| Compound | Space group | Case | Method | Remark | Defect formation energy of the +2 charge state for EF at the valence band edge [eV] |
|---|---|---|---|---|---|
| ordered Mg0.5Zn0.5Te | No. 26 | Zn on the Te site (ZnTe), in the growth regime where the defect forms most readily | ML-r²SCAN+rVV10 with HSE06 band edges | further charges may be stable | 0.68 |
| Bi3Sr3La | No. 148 | missing Bi atom (VBi), in the growth regime where the defect forms most readily | ML-r²SCAN+rVV10 with HSE06 band edges | further charges may be stable | 0.48 |
| WMgNaN3 | No. 29 | vanadium atom occupying a Mg lattice site, in the growth regime where the defect forms most readily | ML-r²SCAN with HSE06 band edges | further charges may be stable | -2.20 |
| SiSe2 | No. 14 | Si interstitial (Si_i), in the growth regime where the defect forms most readily | ML-r²SCAN with HSE06 band edges | further charges may be stable | 0.35 |
| TaGaO4 | No. 12 | Ta on the Ga site (TaGa), in the growth regime where the defect forms most readily | ML-r²SCAN with HSE06 band edges | further charges may be stable | -7.14 |
| Al4La2O9 | No. 55 | Fe atom occupying an Al lattice site (FeAl), in the growth regime where the defect forms most readily | ML-r²SCAN with HSE06 band edges | further charges may be stable | -2.12 |
| TaLuO4 | No. 15 | Ta interstitial (Ta_i), in the growth regime where the defect forms most readily | ML-r²SCAN with HSE06 band edges | further charges may be stable | -2.99 |
| Ba5CdO6 | C2/m | N on O's site, in the growth that favours it most | ML-r²SCAN with HSE06 band edges | further charges may be stable | -0.10 |
| GeSiS4 | I-4 | Fe on Ge's site, in the growth that favours it most | ML-r²SCAN with HSE06 band edges | further charges may be stable | 1.02 |
| H3O5LiS | No. 33 | O interstitial (O_i), in the growth regime where the defect forms most readily | ML-r²SCAN with HSE06 band edges | further charges may be stable | 0.90 |
| BiLiPdSe3 | P212121 | Pd vacancy, in the growth that favours it most | ML-r²SCAN with HSE06 band edges | further charges may be stable | 0.87 |
| ordered Mg0.25Zn0.75S | No. 121 | Cr atom occupying a Mg lattice site (CrMg), in the growth regime where the defect forms most readily | ML-r²SCAN with HSE06 band edges | further charges may be stable | -0.96 |
| Ba3V2O8 | R-3m | N on O's site, in the growth that favours it most | ML-r²SCAN with HSE06 band edges | further charges may be stable | -1.96 |
| C4H4O4Pb | No. 14 | H interstitial (H_i), in the growth regime where the defect forms most readily | ML-r²SCAN with HSE06 band edges | further charges may be stable | -1.16 |
| C22H32N2O5 | No. 1 | N on the H site (NH), in the growth regime where the defect forms most readily | ML-r²SCAN with HSE06 band edges | further charges may be stable | 0.21 |
| Ga4SnO7 | Pc | O on Sn's site, in the growth that favours it most | ML-r²SCAN with HSE06 band edges | further charges may be stable | 3.42 |
| SnCd2SiP4 | No. 82 | Sn on the Cd site (SnCd), in the growth regime where the defect forms most readily | ML-r²SCAN with HSE06 band edges | further charges may be stable | -1.15 |
| Bi2O3 | P21/c | N on O's site, in the growth that favours it most | ML-r²SCAN with HSE06 band edges | further charges may be stable | 1.39 |
| CdS | No. 225 | Ni atom occupying a Cd lattice site (NiCd), in the growth regime where the defect forms most readily | ML-r²SCAN with HSE06 band edges | further charges may be stable | -0.32 |
| SnS2 | No. 14 | missing S atom (VS), in the growth regime where the defect forms most readily | ML-r²SCAN+rVV10 with HSE06 band edges | further charges may be stable | -0.85 |
| TiBa2S4 | No. 11 | Ge atom occupying a Ti lattice site (GeTi), in the growth regime where the defect forms most readily | ML-r²SCAN+rVV10 with HSE06 band edges | further charges may be stable | -0.21 |
| KAsF6 | R-3m | O on F's site, in the growth that favours it most | ML-r²SCAN with HSE06 band edges | further charges may be stable | 0.03 |
| TlKS3 | No. 36 | K on the Tl site (KTl), in the growth regime where the defect forms most readily | ML-r²SCAN+rVV10 with HSE06 band edges | further charges may be stable | 0.62 |
| Be3SeS2 | No. 43 | S interstitial (S_i), in the growth regime where the defect forms most readily | ML-r²SCAN+rVV10 with HSE06 band edges | further charges may be stable | 2.57 |